Machine-learning estimates, not calculations

Crystal & Theory & Remark & Result \\
\hline
CdSnAs2 (110)/InP (110) junction & ML-predicted r2SCAN+rVV10 & - & ideal work of separation (W_sep) 1.47 J/m2 \\
LiBr (100)/CaCl2 (110) junction & ML-predicted r2SCAN+rVV10 & - & ideal work of separation (W_sep) 0.36 J/m2 \\
WC (10-10)/SrPd2 (111) junction & ML-predicted r2SCAN+rVV10 & - & ideal work of separation (W_sep) 2.79 J/m2 \\
Nb3Sn (111)/Ir (110) junction & ML-predicted r2SCAN+rVV10 & - & ideal work of separation (W_sep) 6.18 J/m2 \\
Ta (110)/Fe4N (111) junction & ML-predicted r2SCAN+rVV10 & - & ideal work of separation (W_sep) 4.82 J/m2 \\
Os (0001)/B-ended Ta2B (001) interface & ML-predicted r2SCAN+rVV10 & this method has passed no lab check, and failed one on pairs that react & separation work 5.66 J/m2 \\
I41/a BaWO4(001) on Fm-3m LiCl(100) & ML-predicted r2SCAN+rVV10 & - & ideal work of separation (W_sep) 0.4 J/m2 \\
Pb (111)/PtCoO2 (11−20) interface & ML-predicted r2SCAN+rVV10 & this method has passed no lab check, and failed one on pairs that react & separation work 1.66 J/m2 \\
MoSi2 (001)/AgLaOS (001) junction & ML-predicted r2SCAN+rVV10 & this method failed a lab check: work of separation & ideal work of separation (W_sep) 1.74 J/m2 \\
ZnSnSb2 (100)/InGaN2 (100) [wurtzite (11-20)] junction & ML-predicted r2SCAN+rVV10 & - & ideal work of separation (W_sep) 0.98 J/m2 \\
P4/mbm Nb3Si2(110) on F-43m BeTe(110) & ML-predicted r2SCAN+rVV10 & this method failed a lab check: work of separation & ideal work of separation (W_sep) 1.97 J/m2 \\
Fm-3m ScSe(100) on C2/m As2Te3(001) & ML-predicted r2SCAN+rVV10 & this method failed a lab check: work of separation & ideal work of separation (W_sep) 0.74 J/m2 \\